{"formula": "Cs₃As₇", "sg": "P4₁, No. 76", "xc": "ML-r2SCAN+rVV10", "ΔEf [eV per atom]": -0.47}
{"formula": "ordered W₀.₇₅Mo₀.₂₅S₂", "sg": "P-6m2, No. 187", "xc": "ML-HSE06+D3", "ΔEf [eV per atom]": -0.93}
{"formula": "Ca₄Cs₃Ni", "sg": "Pmm2, No. 25", "xc": "ML-PBEsol", "ΔEf [eV per atom]": 0.07}
{"formula": "InZrSeS", "sg": "R3m, No. 160", "xc": "ML-r2SCAN", "ΔEf [eV per atom]": -1.20}
{"formula": "Sr6Mg3Cl6O8", "sg": "C2", "xc": "ML-r2SCAN+rVV10", "ΔEf [eV per atom]": -2.75}
{"formula": "AlRhO₃", "sg": "P6₃/mmc, No. 194", "xc": "ML-r2SCAN+U", "ΔEf [eV per atom]": -2.16}
{"formula": "NiV₂Ge", "sg": "Pbcm, No. 57", "xc": "ML-r2SCAN", "ΔEf [eV per atom]": -0.29}
{"formula": "Al2In24C", "sg": "Pnn2", "xc": "ML-r2SCAN", "ΔEf [eV per atom]": 0.06}